Learned estimates of DFT results for possibly hypothetical materials (not simulated directly).

[ML-HSE] monoclinic Cs2N5O3PSi2 (P2_1): high-frequency dielectric constant = 2.87
[ML-r²SCAN] orthorhombic Bi3DyO16Ta4 (Cmcm): electronic dielectric permittivity εel (r2SCAN meta-GGA) = 5.45
[ML-r²SCAN] rhombohedral O14Pa3SbTh2 (R-3m): high-frequency dielectric constant = 5.01
[ML-r²SCAN] Nd2SiO4S (Pbcm): high-frequency dielectric constant = 4.58
[ML-HSE] rhombohedral O8P2Sr3 (R-3m): high-frequency dielectric constant = 2.88
[ML-r²SCAN] rhombohedral CeNaSe2 (R-3m): electronic dielectric permittivity εel (r2SCAN meta-GGA) = 5.30
[ML-HSE] tetragonal Cl8Fr2Pb4PdTe2 (P4/mmm): high-frequency dielectric constant = 5.88
[ML-HSE] orthorhombic Cu2O5Zn3 (Immm): high-frequency dielectric constant = 5.00
[ML-r²SCAN] monoclinic AgLuO8Se2 (C2/m): high-frequency dielectric constant = 3.08
[ML-HSE] triclinic Cr2CuO16P6 (P-1): high-frequency dielectric constant = 2.74
[ML-HSE] Li6U3Sn3N11 (P42/mnm): high-frequency dielectric constant = 6.14
[ML-HSE] monoclinic KNbS6 (Cc): high-frequency dielectric constant = 5.03
[ML-r²SCAN] rhombohedral NaO6Pb2Pu (R3): high-frequency dielectric constant = 5.90
[ML-r²SCAN] tetragonal BeGa2O8Si2 (I4_1/acd): electronic dielectric permittivity εel (r2SCAN meta-GGA) = 3.23
[ML-r2SCAN and HSE06] monoclinic O4TaYb (C2/c): high-frequency dielectric constant = 4.14
[ML-r²SCAN] rhombohedral InLu3S6 (R-3): electronic dielectric permittivity εel (r2SCAN meta-GGA) = 5.94